ML estimates for materials that may not exist (not simulated directly):

Pd13S2 (space group P-1, No. 2) was studied in ML-DFT (r2SCAN), where its resistivity–mean free path product along the worst axis equals 23 ×10⁻¹⁶ Ω m². Within ML-r2SCAN+U, Pd2IrO6 (space group P-6, No. 174) is found to have a resistivity–mean free path product along the worst axis of 126 ×10⁻¹⁶ Ω m².